# Surrogate-model predictions for real and hypothetical materials (not calculations)

Crystal  Symmetry  Method  Remark  Highest phonon wavenumber at q = 0 (without LO–TO splitting) [cm⁻¹]
Sc2Bi4O9  P-3c1  ML-r2SCAN meta-GGA  without LO-TO splitting  627
CoPO4  P31m  ML-r²SCAN+U  without LO-TO splitting  1148
Sc(CN2)Cl  P21/m  ML-r²SCANh  without LO-TO splitting  2094
Mg6TiGaSn2  P213  ML-r2SCAN meta-GGA  without LO-TO splitting  290